Estimates for ideal, clean interfaces

* Pnnm FeP2(010) on Cmcm InI(010): ML-r2SCAN+rVV10 work per unit area to separate the interface into two free surfaces 0.81 J/m2
* MgI2(0001) deposited on LaGaO3(110): ML-r2SCAN+rVV10 work per unit area to separate the interface into two free surfaces 0.27 J/m2